- Pt2Si(112)/AgAlO2(10-10) stack: ML-r2SCAN+rVV10 with HSE06 band edges (remark: this method failed a lab check) n-SBH 1.04 eV